Calculated results with some random noise added

approximate r2SCAN run on GaN, Ca on the Ga site paired with a Ga vacancy [-4], wurtzite (remark: The guest and the vacancy have formal charges of one sign, so they may repel, and be kept together only by the definition) finished: migration enthalpy (within the (0 0 1) plane) = 2.59 eV
approximate r2SCAN run on hafnon, HfSiO4, +3 state of Al in interstitial configuration finished: diffusion barrier (along [0 0 1]) = 0.81 eV
approximate r2SCAN run on wurtzite AlN, Sb interstitial, q = -1 (remark: r2SCAN's barrier changed by +0.52 eV from the smaller supercell to the larger, so it may not be converged in the cell's size) finished: migration enthalpy (within the (0 0 1) plane) = 2.29 eV
approximate HSE06 run on Sc2O3 [Ia-3], mobile interstitial Ge in the +4 charge state, bixbyite finished: rate-limiting migration barrier (in all three dimensions) = 1.69 eV
approximate HSE06 run on CaF2, substitutional Al on the Ca sublattice diffusing with a Ca vacancy in charge state -1, fluorite-type finished: diffusion barrier (in all three dimensions) = 1.9 eV
approximate r2SCAN run on BN, As_N–V_N pair carrying total charge +1, hexagonal finished: energy barrier for diffusion (excluding formation) (within the (0 0 1) plane) = 4.99 eV
approximate r2SCAN run on Si2N2O, interstitial Ag atom in charge state 0, orthorhombic, unpaired electrons: 1 finished: energy barrier for diffusion (excluding formation) (along [0 0 1]) = 0.59 eV
approximate r2SCAN run on NiSi [Pnma], W migration by the vacancy mechanism, orthorhombic, on Ni's site, paired with a vacancy of Ni finished: rate-limiting migration barrier (along [0 1 0]) = 2.26 eV
approximate r2SCAN run on Al2O3 [R-3c], Be on the Al site paired with a Al vacancy in the -4 charge state, corundum (remark: The guest and the vacancy have formal charges of one sign, so they may repel, and be kept together only by the definition) finished: migration barrier (within the (0 0 1) plane) = 2.35 eV